Estimates for ideal, clean interfaces

surrogate r2SCAN+rVV10 run on InS(100)/Sc2Te3(001) finished: work of separation = 0.56 J/m²
surrogate r2SCAN+rVV10 run on Ta2B(101)/Co2MnSi(110) finished: work of separation = 4.41 J/m²
surrogate r2SCAN+rVV10 run on R-3m PdCoO2(0001) on Pm-3m CuAu3(111) finished: work of separation = 3.84 J/m²
surrogate r2SCAN+rVV10 run on LuRh2(100)/Ni2Ge(100) finished: work of separation = 3.36 J/m²
surrogate r2SCAN+rVV10 run on Hf(0001)/BaWO4(001) (remark: this method failed a lab check: work of separation) finished: work of separation = 2.19 J/m²
surrogate r2SCAN+rVV10 run on PaAs2(001)/TiC(100) finished: work of separation = 1.45 J/m²
surrogate r2SCAN+rVV10 run on ZrTe(11-20)/V3Si(110) finished: work of separation = 2.86 J/m²
surrogate r2SCAN+rVV10 run on Nb4O5(100)/TlBiTe2(10-14) (remark: this method failed a lab check: work of separation) finished: work of separation = 2.03 J/m²
surrogate r2SCAN+rVV10 run on PtSb(10-10)/Zr5Al3C(10-10) finished: work of separation = 2.98 J/m²
surrogate r2SCAN+rVV10 run on CoGe2(201)/KYS2(10-14) (remark: this method failed a lab check: work of separation) finished: work of separation = 0.62 J/m²
surrogate r2SCAN+rVV10 run on TmAu(100)/W2C(101) finished: work of separation = 3.85 J/m²
surrogate r2SCAN+rVV10 run on TiC(100)/CuAu(110) finished: work of separation = 2.19 J/m²
surrogate r2SCAN+rVV10 run on P63/mmc Tm(0001) on Pnma MoO3(100) (remark: this method failed a lab check: work of separation) finished: work of separation = 5.02 J/m²
surrogate r2SCAN+rVV10 run on Ra(100)/KNbO3(010) (remark: this method failed a lab check: work of separation) finished: work of separation = 0.92 J/m²
surrogate r2SCAN+rVV10 run on MgO2H2(0001)/NaF(100) finished: work of separation = 0.4 J/m²
surrogate r2SCAN+rVV10 run on RuSe2(100)/CdSnP2(100) finished: work of separation = 1.18 J/m²
surrogate r2SCAN+rVV10 run on Rh(111) deposited on IrSi(011) (remark: this method has passed no lab check, and failed one on pairs that react) finished: work of separation = 3.97 J/m²
surrogate r2SCAN+rVV10 run on IrGe(011)/rhombohedral InSe(0001) (remark: this method failed a lab check: work of separation) finished: work of separation = 0.48 J/m²
surrogate r2SCAN+rVV10 run on P42/mbc SeO2(100) on I-42d AgGaS2(110) finished: work of separation = 0.42 J/m²
surrogate r2SCAN+rVV10 run on Mo(100)/C-type Pr2O3(110) (remark: this method failed a lab check: work of separation) finished: work of separation = 1.94 J/m²
surrogate r2SCAN+rVV10 run on Ti3Al(0001)/BaAgSb(0001) (remark: this method failed a lab check: work of separation) finished: work of separation = 0.83 J/m²
surrogate r2SCAN+rVV10 run on Ru(10-10)/KSnAs(10-10) (remark: this method failed a lab check: work of separation) finished: work of separation = 2.23 J/m²
surrogate r2SCAN+rVV10 run on Pm-3m CsCl(100) on Fm-3m K2SiF6(110) finished: work of separation = 0.29 J/m²
surrogate r2SCAN+rVV10 run on Pm-3m RuAl(100) on P-4m2 AlGaAs2(100) [zincblende (110)] (remark: this method failed a lab check: work of separation) finished: work of separation = 4.08 J/m²